Properties predicted by machine learning for real and hypothetical materials (not first-principles results):

When Ni with Nb in solid solution (700 K) is calculated with ML-DFT (r2SCAN), the free energy of segregation to grain boundaries is -0.61 eV. When Pt with Ca in solid solution (550 K) is calculated with ML-DFT (r2SCAN), the free energy of segregation to grain boundaries is -0.84 eV. We ran ML-DFT (r2SCAN) on C in Co at 500 K and found that its free energy of segregation to grain boundaries is -0.68 eV. We ran ML-DFT (r2SCAN) on Ca in Ni at 850 K and found that its free energy of segregation to grain boundaries is -1.59 eV. When Rh with B in solid solution (850 K) is calculated with ML-DFT (r2SCAN), the free energy of segregation to grain boundaries is -1.13 eV. We ran ML-DFT (r2SCAN) on Ni with Si in solid solution (400 K) and found that its free energy of segregation to grain boundaries is -0.43 eV. We ran ML-DFT (r2SCAN) on Hf in Ni at 500 K and found that its free energy of segregation to grain boundaries is -0.90 eV. We ran ML-DFT (r2SCAN) on Co with Cd in solid solution (900 K) and found that its free energy of segregation to grain boundaries is -0.66 eV. When As in Cu at 800 K is calculated with ML-DFT (r2SCAN), the free energy of segregation to grain boundaries is -0.58 eV. We ran ML-DFT (r2SCAN) on Ag with Fe in solid solution (650 K) and found that its free energy of segregation to grain boundaries is -0.10 eV. When Ta with Sb in solid solution (800 K) is calculated with ML-DFT (r2SCAN), the free energy of segregation to grain boundaries is -0.69 eV. When Mg solute in hcp Co at 550 K is calculated with ML-DFT (r2SCAN), the free energy of segregation to grain boundaries is -0.47 eV. We ran ML-DFT (r2SCAN) on Y in Cu at 400 K and found that its free energy of segregation to grain boundaries is -1.47 eV. When W with Mn in solid solution (600 K) is calculated with ML-DFT (r2SCAN), the free energy of segregation to grain boundaries is -0.65 eV. When Al with Tc in solid solution (800 K) is calculated with ML-DFT (r2SCAN), the free energy of segregation to grain boundaries is -0.27 eV. We ran ML-DFT (r2SCAN) on Al with La in solid solution (750 K) and found that its free energy of segregation to grain boundaries is -1.79 eV. When I solute in hcp Co at 850 K is calculated with ML-DFT (r2SCAN), the free energy of segregation to grain boundaries is -1.13 eV. We ran ML-DFT (r2SCAN) on Ag with Na in solid solution (750 K) and found that its free energy of segregation to grain boundaries is -0.24 eV. When Ag with Sb in solid solution (650 K) is calculated with ML-DFT (r2SCAN), the free energy of segregation to grain boundaries is -0.16 eV. We ran ML-DFT (r2SCAN) on Mn in Cu at 450 K and found that its free energy of segregation to grain boundaries is -0.24 eV. When Cu with P in solid solution (750 K) is calculated with ML-DFT (r2SCAN), the free energy of segregation to grain boundaries is -0.84 eV. When Pd with Ge in solid solution (700 K) is calculated with ML-DFT (r2SCAN), the free energy of segregation to grain boundaries is -0.59 eV. We ran ML-DFT (r2SCAN) on Al with Sn in solid solution (700 K) and found that its free energy of segregation to grain boundaries is -0.66 eV. When Ti with Na in solid solution (600 K) is calculated with ML-DFT (r2SCAN), the free energy of segregation to grain boundaries is -0.27 eV. We ran ML-DFT (r2SCAN) on Cu with Rh in solid solution (550 K) and found that its free energy of segregation to grain boundaries is -0.13 eV. We ran ML-DFT (r2SCAN) on K in W at 550 K and found that its free energy of segregation to grain boundaries is -2.73 eV. When Al with Cl in solid solution (750 K) is calculated with ML-DFT (r2SCAN), the free energy of segregation to grain boundaries is -1.40 eV. We ran ML-DFT (r2SCAN) on Al with Ga in solid solution (700 K) and found that its free energy of segregation to grain boundaries is -0.24 eV. We ran ML-DFT (r2SCAN) on Ni with O in solid solution (450 K) and found that its free energy of segregation to grain boundaries is -1.33 eV. When Al with Fe in solid solution (850 K) is calculated with ML-DFT (r2SCAN), the free energy of segregation to grain boundaries is -0.34 eV. When Ru with P in solid solution (450 K) is calculated with ML-DFT (r2SCAN), the free energy of segregation to grain boundaries is -1.43 eV. When W with Cr in solid solution (500 K) is calculated with ML-DFT (r2SCAN), the free energy of segregation to grain boundaries is -0.65 eV.